Estimated by a model fitted to DFT

Formula  Method  Remark  Work of separation [J/m²]
Fm-3m Pd(110) on C2/m Nb2Se(100)  surrogate r2SCAN+rVV10  -  3.05
Pm3̄m NdHg(100)/Fm3̄m TaC(100)  surrogate r2SCAN+rVV10  -  2.08
P-6m2 TaN(10-11) on Pnma PtSi(101)  surrogate r2SCAN+rVV10  -  3.68
P42/mnm MoO2(101) on Im-3m Mo(110)  surrogate r2SCAN+rVV10  -  3.42
I4₁/amd MoB(001)/Fd3̄m YRh₂(111)  surrogate r2SCAN+rVV10  -  3.62
Na(110) coating on SiO₂(111) (α-cristobalite type)  surrogate r2SCAN+rVV10  this method failed a lab check: a work of adhesion's change between two substrates  1.14
Pm3̄m ThRh₃(110)/Fd3̄m Y₂Ti₂O₇(110)  surrogate r2SCAN+rVV10  this method failed a lab check: work of separation  1.54
I4/m Ti₅Se₄(100)/Fd3̄m C(110)  surrogate r2SCAN+rVV10  this method failed a lab check: work of separation  2.87